Surrogate-model predictions

Fd$\bar{3}$m dititanium carbide (100)/P6$_{3}$/mmc osmium(10$\bar{1}$0) / ML-estimated r2SCAN+rVV10 / work of separation 4.73 J/m²
P6$_{3}$/mmc hafnium(0001)/Pm$\bar{3}$m LaZn(110) / ML-estimated r2SCAN+rVV10 / work of separation 2.68 J/m²
R$\bar{3}$m antimony(0001)/Pnma platinum monogermanide (001) / ML-estimated r2SCAN+rVV10 / work of separation 0.77 J/m²
R3m indium monoselenide (0001)/P$\bar{4}$2$_{1}$m barium triselenide (101) / ML-estimated r2SCAN+rVV10 / work of separation 0.28 J/m²
P-6m2 ZrTe(10-10) on I4/mmm Sr3Ti2O7(001) / ML-estimated r2SCAN+rVV10 (remark: this method failed a lab check: work of separation) / work of separation 0.44 J/m²
Fm$\bar{3}$m holmium monotelluride (100)/R$\bar{3}$m KErTe$_{2}$(10$\bar{1}$1) / ML-estimated r2SCAN+rVV10 (remark: this method failed a lab check: work of separation) / work of separation 0.45 J/m²
P6/mmm BaAg$_{5}$(0001)/I4/mcm pentaniobium trisilicide (101) / ML-estimated r2SCAN+rVV10 / work of separation 2.28 J/m²
P4/nmm zirconium monosulfide (001)/Fm$\bar{3}$m rhodium(100) / ML-estimated r2SCAN+rVV10 / work of separation 2.74 J/m²
F$\bar{4}$3m cadmium selenide (100)/F$\bar{4}$3m gallium antimonide (100) / ML-estimated r2SCAN+rVV10 / work of separation 1.04 J/m²
Fm$\bar{3}$m yttrium antimonide (100)/C2/c strontium dialuminate (001) / ML-estimated r2SCAN+rVV10 (remark: this method failed a lab check: work of separation) / work of separation 1.05 J/m²
P$\bar{6}$m2 LiPd(10$\bar{1}$0)/P$\bar{6}$m2 tantalum nitride (10$\bar{1}$0) / ML-estimated r2SCAN+rVV10 / work of separation 2.16 J/m²
Fm$\bar{3}$m aluminum(100)/P$\bar{6}$m2 tungsten carbide (11$\bar{2}$0) / ML-estimated r2SCAN+rVV10 / work of separation 3.78 J/m²